Estimates from a network trained on simulations for known or invented materials:

[an ML model of a dielectric-dependent hybrid+SOC] SrTiO₃/LaAl₀.₅Y₀.₅O₃ interface, strained to Y₀.₅Bi₀.₅ScO₃ (001) (remark: this method failed a lab check): VBO (first layer relative to the second layer) = 0.4 eV
[an ML model of a dielectric-dependent hybrid+SOC] Ba₀.₅Pb₀.₅HfO₃/Sr₀.₅Ca₀.₅Zr₀.₇₅Ti₀.₂₅O₃ interface, strained to Sr₀.₅Ca₀.₅Zr₀.₇₅Ti₀.₂₅O₃ (001) (remark: this method failed a lab check): VBO (first layer relative to the second layer) = 0.9 eV
[an ML model of a dielectric-dependent hybrid+SOC] PbTiO3/Sr0.5Pb0.5SnO3 on KTaO3(001) (remark: this method failed a lab check): VBO (first layer relative to the second layer) = 0.6 eV
[an ML model of a dielectric-dependent hybrid+SOC] YAl0.5Sc0.5O3/KNb0.5Sb0.5O3 on KNbO3(001) (remark: this method failed a lab check): VBO (first layer relative to the second layer) = 0.2 eV
[an ML model of a dielectric-dependent hybrid+SOC] K0.5Na0.5TaO3/SrTi0.75Ge0.25O3 on GdScO3(001) (remark: this method failed a lab check): VBO (first layer relative to the second layer) = -0.4 eV
[an ML model of a dielectric-dependent hybrid+SOC] BaTi0.5Ge0.5O3/Sr0.5Ca0.5Zr0.25Sn0.75O3 on BaTi0.5Ge0.5O3(001) (remark: this method failed a lab check): VBO (first layer relative to the second layer) = 0.8 eV
[an ML model of a dielectric-dependent hybrid+SOC] Ba₀.₅Sr₀.₅Hf₀.₂₅Ge₀.₇₅O₃/KTa₀.₇₅Nb₀.₂₅O₃ interface, strained to SrZr₀.₇₅Ge₀.₂₅O₃ (001) (remark: this method failed a lab check): VBO (first layer relative to the second layer) = 0.1 eV
[an ML model of a dielectric-dependent hybrid+SOC] β-Al₀.₂₅In₀.₅Ga₁.₂₅O₃/β-Ga₂O₃ interface, strained to β-Ga₂O₃ (001) (remark: this method failed a lab check): VBO (first layer relative to the second layer) = 0.2 eV
[an ML model of a dielectric-dependent hybrid+SOC] β-AlIn₀.₅Ga₀.₅O₃/β-Al₀.₂₅In₀.₅Ga₁.₂₅O₃ interface, strained to β-Al₁.₂₅In₀.₅Ga₀.₂₅O₃ (010) (remark: this method failed a lab check): VBO (first layer relative to the second layer) = -0.2 eV
[an ML model of a dielectric-dependent hybrid+SOC] YInO₃/LaAlO₃ interface, strained to LSAT (001) (remark: this method failed a lab check): VBO (first layer relative to the second layer) = 0.3 eV
[an ML model of a dielectric-dependent hybrid+SOC] CaSnO₃/LaAl₀.₅Sc₀.₅O₃ interface, strained to KTaO₃ (001) (remark: this method failed a lab check): VBO (first layer relative to the second layer) = -0.8 eV
[an ML model of a dielectric-dependent hybrid+SOC] PbHfO3/KNbO3 on LaInO3(001) (remark: this method failed a lab check): VBO (first layer relative to the second layer) = 0.5 eV
[an ML model of a dielectric-dependent hybrid+SOC] La0.5Y0.5Al0.5Sc0.5O3/CaSnO3 on KTaO3(001) (remark: this method failed a lab check): VBO (first layer relative to the second layer) = 0.8 eV
[an ML model of a dielectric-dependent hybrid+SOC] SrSnO₃/SrHf₀.₅Ti₀.₅O₃ interface, strained to BaSn₀.₅Ge₀.₅O₃ (001) (remark: this method failed a lab check): VBO (first layer relative to the second layer) = -0.5 eV
[an ML model of a dielectric-dependent hybrid+SOC] Ba0.5Sr0.5TiO3/PbSn0.25Ti0.75O3 on SrTiO3(001) (remark: this method failed a lab check): VBO (first layer relative to the second layer) = -0.8 eV
[an ML model of a dielectric-dependent hybrid+SOC] SrHfO₃/KTaO₃ interface, strained to PrScO₃ (001) (remark: this method failed a lab check): VBO (first layer relative to the second layer) = -0.3 eV